ZrSe2O8 [P-31c] | ML-r2SCAN+rVV10 | predicted band gap Eg: 4.13 eV
hexagonal Sb3 Sc1 Ti5 (10-10) [P63/mcm] | ML-r2SCAN meta-GGA | E_ads(H) from r2SCAN: -1.28 eV
amorphous zirconium niobium yttrium oxide (Zr0.54Nb0.34Y0.12O2.11) | ML-r2SCAN with HSE06's shift (remark: a learned potential made the glass; this method failed a lab check) | predicted optical band gap Eg from the Tauc plot: 4.42 eV
monoclinic Cu1 In1 Se4 Zn2 [Cm] | ML-r2SCAN meta-GGA | predicted band gap Eg: 0.20 eV
K3ErGe3O8(OH)2 [Pnma] | ML-r2SCAN meta-GGA | mh: 15.2 m₀
monolayer BiOBr on Sn(100) | ML-r2SCAN+rVV10 with HSE06 band edges (remark: this method failed a lab check) | n-type Schottky barrier height: -0.33 eV
tetragonal Al2 As4 Cd1 Sn1 [I-4], temperature: 300 | ML-r2SCAN+rVV10 | r2SCAN-BTE orientationally averaged lattice thermal conductivity at 300 K in the isotopically pure limit: 13.4 W/(m K)
La5CuAu10S13 [I-4m2] | ML-r2SCAN+rVV10 | r2SCAN-BTE orientationally averaged lattice thermal conductivity at 300 K in the isotopically pure limit: 0.67 W/(m K)
Be31PdO32 [P1] | ML-r2SCAN meta-GGA | high-frequency dielectric constant ε∞: 3.19
orthorhombic Br2 Cl1 In1 Pb1 [Cmcm] | ML-r2SCAN+rVV10 | electron effective mass m*: 0.47 m₀
aluminum antimonide–AlGaSb (43.75% Al) heterointerface, (110) orientation, at the in-plane lattice constant of InP | ML-HSE06+SOC (remark: this method failed a lab check) | CBO (Al0.4375Ga0.5625Sb − AlSb): 0.08 eV
monoclinic Ce1 Se4 Tl4 [C2/m] | ML-r2SCAN+rVV10 | electron effective mass m*: 34 m₀